Surrogate-model predictions

Crystal  Symmetry  System  Functional  Remark  Result
3C-silicon carbide  -  complex formed by a sulfur dopant on a carbon site and a scandium dopant on a silicon site  estimated HSE06  -  binding energy for S_C²⁺ + Sc_Si¹⁻ → (S_C–Sc_Si)¹⁺ (energy released on pairing) 1.5 eV
monoclinic ZrO2  P21/c  W on Zr's site next to interstitial F  ML-HSE06  shallow levels aren't counted  ε(1−/2−) − Ev 4.93 eV
tetragonal germanium dioxide  -  complex formed by a magnesium dopant on a germanium site and a nitrogen dopant on an oxygen site  estimated HSE06  -  binding energy for Mg_Ge¹⁻ + N_O⁰ → (Mg_Ge–N_O)¹⁻ (energy released on pairing) 0.37 eV
monoclinic HZO  Pc, No. 7  migration of the aluminum interstitial, ordered ferroelectric, q=-1  ML-estimated r2SCAN  -  migration barrier 1.49 eV
diamond-cubic germanium  -  complex formed by a single vacancy and interstitial nickel  estimated HSE06  -  binding energy for V_Ge²⁻ + Ni_i⁰ → (V_Ge–Ni_i)²⁻ (energy released on pairing) 1.31 eV
monoclinic gallium oxide  -  complex formed by a molybdenum dopant on a gallium site and interstitial nickel  ML-HSE06  -  binding energy for Fermi level at the host's own trapped hole's level (energy released on pairing) -2.6 eV
zinc-blende gallium arsenide  F-43m, No. 216  complex formed by an arsenic-on-gallium antisite defect and a beryllium dopant on a gallium site  ML-predicted HSE06  shallow levels aren't counted  Ec − ε(0/1−) 0.26 eV
cubic gallium phosphide  F-43m, No. 216  migration of the bromine interstitial, zinc-blende, q=+1  ML-predicted r2SCAN  -  migration barrier 1.27 eV
wurtzite GaN  P63mc  interstitial C next to interstitial Li  surrogate HSE06  -  binding energy for C_i²⁺ + Li_i¹⁺ → (C_i–Li_i)³⁺ (energy released on pairing) -0.61 eV
zinc-blende gallium antimonide  -  complex formed by a cadmium dopant on a gallium site and a tin dopant on a gallium site  surrogate HSE06  -  binding energy for Fermi energy at mid-gap (energy released on pairing) 0.2 eV
wurtzite aluminum nitride  P6_3mc, No. 186  complex formed by a calcium dopant on an aluminum site and interstitial chlorine  surrogate HSE06  -  binding energy for Ca_Al¹⁻ + Cl_i¹⁻ → (Ca_Al–Cl_i)²⁻ (energy released on pairing) 0.15 eV
beta-silicon nitride  P6_3/m, No. 176  complex formed by a missing nitrogen atom and a missing silicon atom  ML-predicted HSE06  -  binding energy for V_N¹⁺ + V_Si²⁻ → (V_N–V_Si)¹⁻ (energy released on pairing) 4.06 eV